Estimated by a model fitted to DFT

| formula | space group | case | method | remark | result |
|---|---|---|---|---|---|
| α-quartz GeO2 | P3121 | Al substituting for Ge and Si on the Ge sublattice on neighbouring sites | ML-HSE06 | - | Fermi-level-dependent binding energy at the host's own trapped hole's level 0.24 eV |
| zinc-blende ZnTe | - | Li_Zn substitution paired with lithium at a zinc site | ML-predicted HSE06 | - | binding energy (positive if they attract) (between neutral defects) -0.11 eV |
| wurtzite GaN | - | one Ni atom in an interstitial position and Cl occupying one N site side by side | ML-HSE06 | - | neutral binding energy 0.33 eV |
| germanium | - | Bi replacing a Ge atom next to Pt at a Ge site | ML-predicted HSE06 | shallow levels aren't counted | (+1/0) level measured from the valence band maximum 0.2 eV |
| α-Al2O3 | - | first-neighbour pair formed by one La atom in place of a host Al atom and a single Na atom replacing Al | estimated HSE06 | - | association energy for La_Al(+1) + Na_Al(0) → La_Al–Na_Al(+1) 1.2 eV |
| α-quartz SiO2 | - | nearest-neighbor pair of an Y atom occupying a Si site and substitutional Sc on the Si sublattice | ML-estimated HSE06 | shallow levels aren't counted | -1/-2 charge-state transition energy above the VBM 3.53 eV |
| β-Ga2O3 | - | substitutional In on the Ga site in the first coordination shell of an extra Cu atom between lattice sites | ML-predicted HSE06 | - | binding energy (positive if they attract) (between neutral defects) 0.04 eV |
| ZrSiO4 | I41/amd | substitutional tungsten on the zirconium sublattice beside cadmium in place of one silicon atom | ML-estimated HSE06 | - | binding energy of the pair in charge state 0 1.87 eV |
| tetragonal SrTiO3 | - | C on O's site next to interstitial K | ML-predicted HSE06 | - | pair binding energy at total charge +7 -0.07 eV |
| C | - | Ag on interstitial sites in charge state -1, diamond-cubic | estimated r2SCAN | - | rate-limiting migration barrier 5.33 eV |
| monoclinic HfO2 | P21/c | 1NN complex of Y occupying one Hf site with one S atom in place of a host O atom | surrogate HSE06 | - | complex binding energy, S_O(+4) + Y_Hf(-1) → S_O–Y_Hf(+3) 1.22 eV |
| GaAs | F-43m | Hf migration by the interstitial mechanism, zinc-blende, charge +1 | ML-estimated r2SCAN | - | migration barrier 1.78 eV |